About these data: all values are estimated by a machine-learned model of the named method and are neither calculated nor measured. Some random noise has been added.

The ML-estimated HSE binding energy of the complex for neutral defects (energy cost of separating the pair) for F on Si's site next to Nb on Si's site in diamond cubic Si (Fd-3m) is 2.6 eV.
Note that the ML-estimated HSE binding energy (positive if they attract) (between neutral defects) for the Mg_Si–Co_Si center in diamond cubic elemental silicon is 0.9 eV.
Question: For the Sc_Si–Au_i center in Si-I, what is the binding energy Eb for neutral pair from neutral constituents (positive means attraction) in ML-estimated HSE? Answer: 2.7 eV.
For the complex formed by an interstitial palladium atom and calcium on a lattice site in germanium, the binding energy (positive if they attract) (between neutral defects) at the ML-estimated HSE level of theory is 2.0 eV.
Next is the BSe3V complex in diamond cubic Si (Fd-3m), where ML-estimated HSE puts the overall cluster binding energy (all species neutral, positive when more stable than the fully separated parts) at 8.55 eV.
ML-estimated HSE predicts the association energy for neutral defects (positive if bound) for Sb on Ge's site next to interstitial Pt in diamond-cubic Ge (Fd-3m) to be 0.43 eV.
Here the total association energy (energy released when the vacancy and all dopants come together, all species neutral) for a complex of one vacancy and two Ga and two As on adjoining lattice sites in Si-I is given by ML-estimated HSE as 6.0 eV.
The short answer is that the ML-estimated HSE incremental binding energy (separate cluster and interstitial minus the combined complex, all neutral) for an interstitial boron atom trapped by a vacancy whose nearest neighbours include four Al in diamond-cubic Ge (Fd-3m) is 4.3 eV.
[ML-estimated HSE] The pairing energy (energy released on pairing) for neutral pair from neutral constituents for the complex formed by interstitial palladium and a substitutional vanadium atom in diamond cubic elemental silicon is 1.6 eV.
The pairing energy for neutral defects (positive means attraction) obtained with ML-estimated HSE for the Bi-Br pair (Bi_Ge–Br_Ge) in zinc blende Si₀.₅Ge₀.₅ (ordered mixed crystal) is 0.87 eV.
For the pair binding energy (neutral pair from neutral constituents, positive = bound) for vanadium on Ge's site next to interstitial Zr in zinc-blende SiGe (F-43m, an ordered alloy), the ML-estimated HSE value is 1.45 eV.
At the ML-estimated HSE level, the binding energy of the added interstitial for interstitial gold added to a vacancy decorated with four Te on adjacent substitutional sites in Ge (remark: all defects neutral) is about 1.20 eV.
For one cobalt atom in an interstitial position added to a complex of one vacancy and three In on adjoining lattice sites in diamond-cubic germanium (Fd3̄m), the trap binding energy (last interstitial only, all species neutral, positive if trapped) expected from ML-estimated HSE is 1.4 eV.
We report the ML-estimated HSE Eb for neutral defects (energy cost of separating the pair) for the Te_Si-Agᵢ complex in diamond cubic Si (Fd3̄m, no. 227) as 0.2 eV.
Question: For Hf at an interstitial site complexed with F at an interstitial site in zinc-blende SiGe (F$\bar{4}$3m, modeled as an ordered alloy), what is the binding energy (positive if they attract) (between neutral defects) in ML-estimated HSE? Answer: 1.16 eV.
